Surrogate-model predictions for real and hypothetical materials.

* trigonal Zr3TaZn2(01-12) in P-3m1, No. 164: ML-r2SCAN work function 4.05 eV
* trigonal Zr5Sn4N3 in P-3m1, No. 164: ML-r2SCAN energy of formation -1.09 eV/atom
* C20H13NO2 in P21: ML-HSE06 estimated band gap 3.08 eV
* rhombohedral manganese metagermanate in R3c, No. 161: ML-r²SCAN+U (remark: without LO-TO splitting) top optical phonon 729 cm-1
* MgCN2(01-12) grown on hexagonal CdS(11-20): ML-r²SCAN+rVV10 with HSE06 band edges valence offset (film less substrate) -0.12 eV
* CsMoO2(PO4) in Fddd, (111) surface, from the bulk band edges: ML-r2SCAN ionization energy 7.17 eV
* RhSi/GaN(0001) interface: ML-r²SCAN with HSE06 band edges (remark: this method failed a lab check) electron barrier 0.79 eV
* MgRh2O4 in Cm: ML-r²SCAN+U estimated band gap 1.37 eV